Machine-learning estimates, not calculations

a Fd-3m LaMg$_{2}$(100)/Fm-3m YH$_{2}$(110) stack was studied in estimated r2SCAN+rVV10, where its work of separation equals 1.7 J m-2.
Within estimated r2SCAN+rVV10, Pa-3 PdAs2(111) on P63/mmc Cr2AlC(0001) is found to have a work of separation of 3.6 J m-2.
a Pm-3n Cr$_{3}$Si(110)/Fd-3m MgAl$_{2}$O$_{4}$(110) stack was studied in estimated r2SCAN+rVV10 (remark: this method failed a lab check: work of separation), where its work of separation equals 2.1 J m-2.
a Fm-3m ScS(100)/Pnma CsPbBr$_{3}$(010) stack was studied in estimated r2SCAN+rVV10 (remark: this method failed a lab check: work of separation), where its work of separation equals 0.7 J m-2.